ML-DFT (r2SCAN) gives a (11$\bar{2}$0)-oriented TiNi$_4$Pt surface (P6/mmm, no. 191) a work function of 4.58 eV.
ML-r2SCAN+rVV10 predicts that a neutral vacant Ga site in GaAlP$_2$ (I$\bar{4}$2d, no. 122) (Ga-rich) has a defect formation enthalpy ΔH$_f$ of 5.00 eV.
ML-r2SCAN+rVV10 gives Li$_2$Al$_2$TiSi$_3$O$_{12}$ (P1, no. 1) an enthalpy of formation of -3.08 eV per atom.
ML-DFT (r2SCAN) gives the selenium–vanadium anti-site defect pair in CaOSe2V (C2/m) (charge: 0) a defect formation energy E$_{form}$ of a closely spaced antisite pair of 3.81 eV.
ML-hybrid DFT (HSE06) predicts that Te on the Sb site in InSbO$_3$ (P6$_3$/mmc, no. 194) (remark: further charges may be stable) has a (+/0) donor level above the valence band of 2.45 eV.
ML-DFT (r2SCAN) gives TcCo$_2$Pt (I$\bar{4}$m2, no. 119) a predicted band-gap energy of 0.00 eV.
ML-hybrid DFT (HSE06) gives C on the O site in ZrTiO$_4$ (zirconium titanate) (I4$_1$/a, no. 88) (remark: further charges may be stable) a (0/−) acceptor level above the valence band of 3.01 eV.
ML-r2SCAN with hybrid band edges gives an a-Al$_{0.8}$Ga$_{0.2}$O$_{1.5}$ gate dielectric on Si (remark: a learned potential made the glass; this method failed a lab check) a conduction band discontinuity (Al$_{0.8}$Ga$_{0.2}$O$_{1.5}$ minus Si) of 0.93 eV.